Task: estimate the ML-r2SCAN meta-GGA result for the (0001) Na3TaNb2O6 surface in P6_3/mmc, #194 (from the bulk band edges).
Answer: ionization potential (IP) 2.4 eV

Q: What does ML-r2SCAN+rVV10 with HSE06 band edges give for cubic CsBr(110) grown on hexagonal BN(0001)?
A: The hole barrier from the film into the substrate is 0.7 eV.

Task: estimate the ML-r2SCAN+D3 result for non-crystalline GeSe (atomic ratio Ge:Se = 35:65) (remark: a learned potential made the glass).
Answer: E_form -0.2 eV per atom

Task: estimate the ML-r2SCAN+U result for UW3O11 in Pmma, #51 (remark: without LO-TO splitting).
Answer: highest-frequency Γ mode without LO–TO splitting 945 1/cm

Task: estimate the ML-r2SCAN meta-GGA result for B2AsN in I-42d.
Answer: static εr 9

Task: estimate the ML-r2SCAN meta-GGA result for C and N on each other's sites in Zr3CN2 in Immm (charge: 0).
Answer: ΔE for site exchange of a nearby atom pair 0.1 eV

Task: estimate the ML-r2SCAN+rVV10 result for Fd-3m YRh2(110) on P-3m1 SrZn2P2(10-11) (remark: this method failed a lab check).
Answer: ideal work of separation 2.1 J m⁻²

Q: What does ML-r2SCAN+U+rVV10 give for Ta2Cu3AgSbO11 in Pc?
A: The bulk modulus B0 is 181 GPa.

Task: estimate the ML-r2SCAN+rVV10 result for a film of orthorhombic W2C(101) on hexagonal MoTe2(0001) (remark: this method failed a lab check).
Answer: ideal work of separation 1.5 J m⁻²

Task: estimate the ML-r2SCAN meta-GGA result for Mg2Pt8Zn in Immm, #71.
Answer: ΔHf -0.5 eV per atom

Task: estimate the ML-r2SCAN+rVV10 result for the ζ-Fe2N-structured W2C(101)–Pt(001) interface (remark: this method failed a lab check).
Answer: ideal work of separation 4.7 J m⁻²

Q: What does ML-r2SCAN meta-GGA give for Sn as a dilute alloying solute in ruthenium in P6_3/mmc, #194?
A: The heat of solution ΔH_sol from the pure element is 0.8 eV.

Q: What does ML-r2SCAN meta-GGA give for amorphous Sb91Sc9 oxide (remark: a learned potential made the glass)?
A: The E_form is -1.9 eV per atom.

Q: What does ML-r2SCAN meta-GGA give for YRuNiSi2 in I-4m2?
A: The modulus of rigidity is 95 GPa.

Q: What does ML-r2SCAN meta-GGA give for CaHoTe2 in R-3m?
A: The room-temperature resistivity is 35 μΩ·cm.

Q: What does ML-r2SCAN+rVV10 with HSE06 band edges give for I-4 InPS4(100) on P42/mnm MgH2(110)?
A: The hole barrier from the film into the substrate is 0.5 eV.